ML-r2SCAN gives cubic Gd<sub>3</sub>BaO [Pm-3m, no. 221] a bulk modulus B of 43.0 GPa.
ML-r2SCAN gives crystalline Mg3IrN4 on amorphous Al2O3 (remark: a learned potential made the glass; this method failed a lab check) an EWF of 3.85 eV.
ML-PBEsol gives CsRbNb2O6 [C2] a predicted E<sub>g</sub> of 2.54 eV.
ML-r2SCAN+rVV10 gives Fm-3m CaTe(100) on F-43m CdTe(100) (remark: this method failed a lab check) a W<sub>sep</sub> of 0.54 J/m².